amorphous tantalum gallium yttrium oxynitride (Ga/(Ta+Ga+Y) = 0.26, Y/(Ta+Ga+Y) = 0.19, N/(N+O) = 0.4); ML-HSE06 (remark: a learned potential made the glass); estimated Eg (with band tails): 3.4 eV
Sc2Fe2Pt2S9O3 (P1); ML-HSE06; electronic part of the relative permittivity (εel): 9
BiP7Sb14Te7Y28 (Cmmm), (010) slab; ML-r²SCAN+rVV10; γ_surf: 0.7 J/m²
AlMoO3 (P21/c); ML-r²SCAN+U; shear modulus: 82 GPa
Ag5Au25Pt5Zn12 (Cmmm); ML-PBEsol+SOC; room-temperature resistivity: 10 μΩ cm
Ir6Mg14N6O21Ru4 (P21/c); ML-r2SCAN (remark: without LO-TO splitting); highest optical phonon frequency at Γ: 789 cm^-1
P42/mnm RuO2(110) on P42/mnm MgF2(100); ML-r²SCAN+rVV10 (remark: this method failed a lab check); interfacial work of separation: 1.3 J/m²
Ag2GeS4Zn (C2/c), (001) slab, from the bulk band edges; ML-r2SCAN; ionization energy: 5.6 eV
Ba30Fe6O5Sb9 (P-6m2); ML-HSE06; estimated bandgap: 0.0 eV
LaGa2 on Si(110); ML-r2SCAN; interfacial energy γ: 0.7 J/m²
Ca2HgO3 (P21), Li interstitial defect; ML-DD-RSH-CAM (remark: further charges may be stable); (1+/0) level relative to the valence band maximum: 3.6 eV
a-Si0.78Ti0.17Al0.05O1.97; ML-r²SCAN+rVV10 (remark: a learned potential made the glass); density: 2.4 g/cm^3